Sr2MgWO6 in P21/c, (11-2) surface / ML-r2SCAN / occupied surface-state energy referenced to the valence band top: 0.69 eV
FeTe₈Ti₄ in C2/m / ML-r²SCAN+rVV10 / imaginary part of the interband dielectric function at 1.25 eV: 16.6
Zn5Ga6Sn3Sb2P12 in I-4 / ML-r2SCAN / total magnetic moment per atom: 0.000 Bohr magnetons per atom
K₂O₄Te in Ama2 / ML-r²SCAN + spin-orbit coupling / valence-band spin splitting: 0.00 meV